Calculated results with some random noise added

Compound & Space group & Case & Functional & Remark & Result \\
\hline
wurtzite GaN & - & Ca on Ga's site next to a vacancy of N & approximate HSE06 & - & pair binding energy at total charge 0 1.11 eV \\
alpha-quartz SiO2 & P3221 & first-neighbour pair formed by Al on the Si sublattice and a single K interstitial & approximate HSE06 & - & binding energy (positive if they attract) (Al_Si(-1) + K_i(+1) → Al_Si–K_i(0)) 1.47 eV \\
HfZrO4 & Pc & Al_Zr-Sr_Hf pair, an ordered alloy & approximate HSE06 & the host may rearrange around Al_Zr–Sr_Hf(-1) & energy of the -1/-3 transition above the valence band top 1.95 eV \\
o-HfO2 & Pca21 & Al on Hf's site next to Si on Hf's site & approximate HSE06 & - & fixed-charge binding energy (q = -1) 0.72 eV \\